Surrogate-model predictions

Ga on Al's site next to interstitial K in θ-Al2O3 was studied in ML-estimated HSE06, where its association energy for Ga_Al(0) + K_i(-1) → Ga_Al–K_i(-1) equals 1.01 eV.